{"formula": "a-Al2O3 with a crystalline Ru3Pd metal gate, with 2 interfacial O atoms per nm²", "xc": "ML-r2SCAN meta-GGA", "remark": "a learned potential made the glass", "unrelaxed W_ad [J/m2]": 1.40}
{"formula": "a-Al2O3 with a Ca3Ti metal gate, with 4.5 interfacial O atoms per nm²", "xc": "ML-r2SCAN meta-GGA", "remark": "a learned potential made the glass", "unrelaxed W_ad [J/m2]": 2.71}
{"formula": "a-Al2O3 with an Ir3V metal gate", "xc": "ML-r2SCAN meta-GGA", "remark": "a learned potential made the glass", "unrelaxed W_ad [J/m2]": 1.84}
{"formula": "crystalline LaAlN2 on amorphous HfSiO4", "xc": "ML-r2SCAN meta-GGA", "remark": "a learned potential made the glass", "unrelaxed W_ad [J/m2]": 1.97}